Output of a DFT surrogate for real and hypothetical materials (not calculations).

According to ML-r2SCAN, the hafnium nitride Hf5N2 in C2/c has an Im ε_inter at ħω = 3 eV of 12.4.
At the ML-r2SCAN level, Y3Pt3Ga in Cmcm shows an Im ε_inter at ħω = 3 eV of 8.2.